Machine-learning estimates, not calculations

Compound & Space group & Case & Method & Migration barrier [eV] \\
\hline
SiC & P63mc & vanadium migration by the interstitial mechanism, 4H, charge 0 & ML-r2SCAN & 2.73 \\